# Machine-learning estimates for materials that may not exist

MgO2 [Pa-3] (at 300 K) was studied in ML-DFT-r2SCAN, where its phonon frequency below which 90% of the heat is carried equals 338 cm-1. ThLaVO6 [P4_2nm] was studied in ML-r2SCAN+U shifted to the HSE06 gap, where its RI (long-wavelength limit) equals 2.20.